## tetragonal In1 Pd2 Y2 [No. 127], neutral palladium-site vacancy (VPd), Pd-rich
ML-r²SCAN results
energy of formation: 1.7 eV